Crystal  Symmetry  Case  Functional  Remark  Result
Bi₂GeO₅(100) (Cmc2₁) grown on LaOS(110) (Cmce)  -  -  ML-r²SCAN+rVV10  this method failed a lab check  work of interfacial separation 0.94 J/m^2
monolayer arsenene on ZrN(100)  -  -  ML-r²SCAN+rVV10 with HSE06 band edges  this method failed a lab check  barrier height ΦBn 0.31 eV
CdRaSiTe₄  Ama2, #40  -  ML-r²SCAN+rVV10  -  estimated energy band gap 1.37 eV
Zn2PtF6  I-43m  -  ML-DFT-HSE06  -  estimated energy band gap 4.12 eV
Zn3SeO2  Cc  (010) surface  ML-DFT-r2SCAN  -  DFT-r2SCAN OH adsorption energy 1.27 eV
BaS  P3221  Ba and S on each other's sites, charge: 0  ML-r²SCAN+rVV10  -  ΔE for site exchange of a nearby atom pair 8.62 eV
interface of LaIn₀.₇₅Al₀.₂₅O₃ with NaSbO₃, (001) orientation, at the in-plane lattice constant of BaHf₀.₂₅Ti₀.₇₅O₃  -  -  an ML model of a dielectric-dependent hybrid+SOC  this method failed a lab check  valence-band offset (LaAl₀.₂₅In₀.₇₅O₃ minus NaSbO₃) 0.67 eV
As₆Se₁₂Si₂Te₂Zn  I4̄2m, #121  temperature: 300 K  ML-DFT-r2SCAN  -  lattice thermal conductivity κ_pure of isotopically pure material 0.63 W/m-K
ErLaS₃  Pnma, #62  Er-on-La antisite, at the allowed chemical potentials that minimize its formation energy  ML-r²SCAN with HSE06 band edges  further charges may be stable  E_form (EF at midgap) 0.50 eV
Br₂HNaSr  Cmcm, #63  -  ML-r²SCAN+rVV10  -  enthalpy of formation -1.66 eV/atom
BaSrZnTeO6  P4/nmm  -  ML-r²SCAN+rVV10  without LO-TO splitting  highest phonon wavenumber at q = 0 (without LO–TO splitting) 748 cm-1
TiRh₃/ZnS(110) interface  -  -  ML-r²SCAN with HSE06 band edges  this method failed a lab check  barrier height ΦBn 1.27 eV
ordered Mg₀.₅Hg₀.₅SeO₄  C2/c, #15  -  ML-DFT-r2SCAN  -  enthalpy of formation -1.09 eV/atom
I₃In₂Rb  Cmcm, #63  -  ML-r²SCAN and r²SCAN+rVV10  -  static k value 20.3
crystalline W₃AlN₄ electrode on a-HfO₂  -  -  ML-DFT-r2SCAN  a learned potential made the glass  unrelaxed W_sep 2.11 J/m^2
(111) GeNi₂Pt₃Si₃ surface  Pcca, #54  -  ML-DFT-r2SCAN  -  WF 4.85 eV
Sr11Ce2Ge17O48  P1  -  ML-DFT-HSE06  -  estimated energy band gap 2.45 eV
(11̄0) C₂H₉N₅O₇ surface  P1̄, #2  -  ML-r²SCAN+rVV10  -  surface energy σ 0.20 J/m^2
amorphous Y₂₅.₄B₁₃.₃Zn₁.₆O₅₉.₇  -  -  ML-DFT-r2SCAN  a learned potential made the glass  static k value 14.1
Na2AlTaO5  Cc  (221) surface  ML-DFT-r2SCAN  -  ionization potential (IP) 5.50 eV
face-centered cubic palladium  -  silver dissolved at low concentration  ML-DFT-r2SCAN  -  dissolution energy from the elemental solute -0.01 eV
Fe(ClO3)3  P63  (10-10) surface, from the bulk band edges  ML-DFT-HSE06  -  ionization potential (IP) 9.96 eV
amorphous GeTeSe (atomic ratio Ge:Te:Se = 34:61:5)  -  -  ML-r²SCAN+D3  a learned potential made the glass  form. energy 0.04 eV/atom
(131) Ag₄Al₃Mg₂ surface  Amm2, #38  -  ML-DFT-r2SCAN  -  surface energy σ 0.87 J/m^2